Machine-learning estimates, not calculations

Task: estimate the surrogate r²SCAN+rVV10 result for a β-Mn-type Mo3Al2C(100)/Nowotny–Juza LiZnN(100) junction (remark: this method failed a lab check: work of separation).
Answer: work of separation per unit area 2.91 J m⁻²

Q: What does surrogate r²SCAN+rVV10 give for a tetragonal ZrH2(101)/orthorhombic TaNi3(100) junction?
A: The work of separation per unit area is 3.24 J m⁻².